These notes report only estimates from a machine-learned model of what the named methods would give, not calculations or measurements. Some random noise has been added.

ML-predicted r2SCAN meta-GGA segregation energy (energy change on moving the dopant from inside the semiconductor to its most stable interface site) for an interface between Lu<sub>3</sub>Si<sub>5</sub> and germanium(100) containing a single Mn interstitial (remark: an idealized interface): -3.78 eV.
The ML-predicted r2SCAN+rVV10 result for the relaxed work of separation (impurity left on the energetically preferred surface) of rhombohedral trifluoride-structured aluminum fluoride (10-10) coated with titanium(0001), with Cr at a dose of 5.0e14 cm^-2 at the boundary (remark: this method failed a lab check: a work of adhesion's change between two substrates) is about 1.0 J m-2.
If ML-predicted r2SCAN meta-GGA is used for a single Ti interstitial placed at the molybdenum-on-silicon(110) interface (remark: an idealized interface), the resulting segregation energy (best interface site versus semiconductor bulk, negative values favour pile-up) is -2.8 eV.
For a system consisting of a Na–Ni defect pair (Na(i)–Ni(Ge)) in zinc-blende Si0.5Ge0.5 (ordered alloy phase), the ML-predicted HSE06 hybrid DFT pair binding energy for neutral defects (energy cost of separating the pair) is about 1.57 eV.
Evaluating the relaxed work of separation for MnP-structured nickel monosilicide (011) coated with antimony(0001), with B at an areal density of 13.1 nm^-2 at the boundary (remark: this method has passed no lab check, and failed one on pairs that react) with ML-predicted r2SCAN+rVV10 gives 0.7 J m-2.
Within the ML-predicted r2SCAN meta-GGA approximation, the interfacial segregation energy (energy at the preferred interface site, taking the semiconductor interior as zero) for the B_i defect at the interface that silicon(110) forms with iridium monosilicide (remark: an idealized interface) takes the value -2.9 eV.
ML-predicted HSE06 hybrid DFT predicts the binding energy of the complex (neutral pair from neutral constituents, positive if bound) for the (Hf_i–Si_P) defect complex in 3C-gallium(III) phosphide to be 3.0 eV.
Entry for the complex formed by F replacing O and the Zn interstitial (F_{O}–Zn_{i}) in rutile titania: ML-predicted HSE06 hybrid DFT binding energy (positive if they attract) (between neutral defects) = 0.05 eV.
The ML-predicted r2SCAN+rVV10 number for the interfacial work of separation of the indium(101)/Co2Si-structured dinickel silicide (210) interface with C at an areal density of 12.9 nm^-2 (remark: this method has passed no lab check, and failed one on pairs that react) is 0.9 J m-2.
We report the ML-predicted HSE06 hybrid DFT full dissociation energy (cost of separating the cluster into a vacancy and individual dopants, all neutral) for a cluster of two Bi and one Zn substituted next to a vacancy in diamond cubic Si (Fd-3m) as 5.8 eV.
ML-predicted r2SCAN meta-GGA | a film of chromium(110) on bixbyite-structured yttrium oxide (110) with a sheet density of 7.6e14 Cr atoms per cm² at the interface (remark: not checked against measurements) | interfacial work of separation | 2.13 J m-2
If ML-predicted r2SCAN meta-GGA is used for an extra Ti atom between lattice sites at the plane of contact between LaIr<sub>2</sub> and silicon(110) (remark: an idealized interface), the resulting bulk-to-interface segregation energy is about -2.1 eV.
Q: What is the ML-predicted r2SCAN meta-GGA minimum segregation energy (interface minus semiconductor interior, at the most favourable site) for the Mn interstitial at the Pt<sub>3</sub>Sn/germanium(110) interface (remark: an idealized interface)? A: about -3.0 eV.
With the ML-predicted r2SCAN meta-GGA functional, the interfacial dopant segregation energy for interstitial B at the interface that silicon(100) forms with Pt<sub>2</sub>Ge (remark: an idealized interface) works out to about -3.47 eV.
Entry for a pair made of a Zr-for-Ce substitution and a Ce vacancy in fluorite CeO2: ML-predicted HSE06 hybrid DFT binding energy (positive if they attract) (between neutral defects) = 1.4 eV.
Going by ML-predicted HSE06 hybrid DFT, the Eb for neutral pair from neutral constituents (> 0 is attractive) for the Fe–P complex (Feᵢ–P_Ge) in diamond-cubic germanium (Fd-3m, cubic) should be 1.1 eV.
With ML-predicted r2SCAN meta-GGA, the interface segregation energy (lowest-energy interface site minus semiconductor bulk site) for the Ta<sub>2</sub>AlC/silicon(111) heterointerface hosting substitutional P on the Si site (remark: an idealized interface) is -0.9 eV.
